compound; space group; case; method; remark; result
RuO₂F; Pnna; -; ML-r2SCAN; -; r2SCAN-BTE orientationally averaged lattice thermal conductivity at 300 K in the isotopically pure limit 10.0 W m-1 K-1
MoO₃ (molybdenum(VI) oxide); P4/nmm; (001) slab; ML-r2SCAN; -; ionization potential (IP) 7.82 eV
a-HfO₂/Ta₃Ru interface, with 7 O/nm² at the interface; -; -; ML-r2SCAN; "a learned potential made the glass; this method failed a lab check"; WF_eff 4.07 eV
two-layer LaTe₂S slab; -; -; ML-r²SCAN+rVV10; this method failed a lab check; work of separation 0.381 J/m2
Cu₂CdSnS₄ (copper cadmium tin sulfide); I4̄2m; magnesium substituting for copper, in the growth regime where the defect forms most readily; ML-r²SCAN with HSE06 band edges; further charges may be stable; formation energy (EF = Eg/2) 0.34 eV
LaVGaGeTe₆; P1; -; ML-r²SCAN+rVV10; -; formation energy per atom -0.68 eV per atom
Mg₃Pd₃Sn; Cm; -; ML-r2SCAN; -; electrical resistivity at 300 K 12.5 micro-ohm cm
Ga₄As₃N; P4̄3m; migration of the nitrogen interstitial, path: the easiest; ML-r²SCAN on a learned potential's paths; -; E_mig 1.68 eV
lanthanum aluminum zirconium oxide glass (Al/(La+Al+Zr) = 0.31, Zr/(La+Al+Zr) = 0.03); -; -; ML-r²SCAN+rVV10; a learned potential made the glass; Young's modulus (Y) 87 GPa
film of HfC on Si (110); -; -; ML-r²SCAN with HSE06 band edges; this method failed a lab check; Schottky barrier Φn 0.42 eV
AlAs0.25Sb0.75/Al0.8125Ga0.1875As0.4375Sb0.5625 on AlAs0.5Sb0.5(001); -; -; ML-HSE06 + SOC; this method failed a lab check; valence band step from Al₀.₈₁₂₅Ga₀.₁₈₇₅As₀.₄₃₇₅Sb₀.₅₆₂₅ to AlAs₀.₂₅Sb₀.₇₅ 0.13 eV
Se-S-Ge-Ga glass (29 at.% S, 10 at.% Ge and 7 at.% Ga, balance Se); -; -; ML-r²SCAN+D3; a learned potential made the glass; predicted gap without tail states 1.64 eV
MgMn₂F₆; R3; (0001) slab; ML-r²SCAN+U; -; surface energy per unit area 0.63 J/m2
Ta2Te3S; P-1; (001) surface; ML-RPBE; -; N adsorption energy (RPBE) 1.32 eV
bcc indium; -; dilute Mn solute; ML-r2SCAN; -; solution energy relative to the elemental solute 0.36 eV
amorphous SiO₂/HfO₂ stack with an oxide layer whose cations are 50% rubidium and 50% praseodymium; -; -; ML-r2SCAN; "a learned potential made the glass; this method failed a lab check; the HfO2 is largely crystalline"; ΔVt -1.330 V